Machine-learning estimates for possibly hypothetical materials:

We ran ML-HSE06 on BaGe(PO4)2 in C2/m (remark: without LO-TO splitting) and found that its highest zone-center phonon frequency is 1217 cm⁻¹.